Within ML-DFT (r2SCAN), La4SnReN (lanthanum tin rhenium nitride) (space group I-4) is found to have a bandwidth of the spin-wave dispersion of 86 meV.

La5RhSe2S2 (space group Amm2) was studied in ML-r2SCAN+rVV10, where its Young's modulus (Y) equals 88 GPa.

Within ML-DFT (r2SCAN), KW5CrAsTe7 (space group P1) is found to have a magnetization M of 0.001 μB per atom.

Na9PS3 (space group Pm-3m) was studied in ML-r2SCAN shifted to the HSE06 gap, where its Abbe number (ν_d) equals 7.6.

the Al-Ag-Ga compound AlAg5Ga6 (space group P321) was studied in ML-DFT (r2SCAN), where its interband ε_2 at 2 eV equals 22.9.

Sr9Te6Pd2S29O8 (space group P-1) was studied in ML-DFT (r2SCAN), where its predicted change in the smallest direct energy gap per unit volumetric strain equals 1.37 eV.

Within ML-r2SCAN+rVV10, Os(0001) on Pd2Si(10−11) (Fe2P structure) (remark: this method failed a lab check) is found to have a contact angle (CA) of 93 deg.

Within ML-DFT (r2SCAN), the Nd-Rh-Ga compound Nd8RhGa3 (space group I-4) is found to have a Young's modulus (Y) of 45.0 GPa.